- Sr₃Pd₄Zn₂ (C2/m, monoclinic): ML-DFT (r2SCAN) interband ε2 (1 eV) 20.1
- Ca₂Fe₄SnAs₃ (P4̄m2, tetragonal): ML-DFT (r2SCAN) interband ε2 (1 eV) 23.9
- Ti₁₀MnZnFe₈ (Cc, monoclinic): ML-DFT (r2SCAN) interband ε2 (1 eV) 28.3
- Mg₂ZnSc (P4/mmm, tetragonal): ML-DFT (r2SCAN) interband ε2 (1 eV) 30.8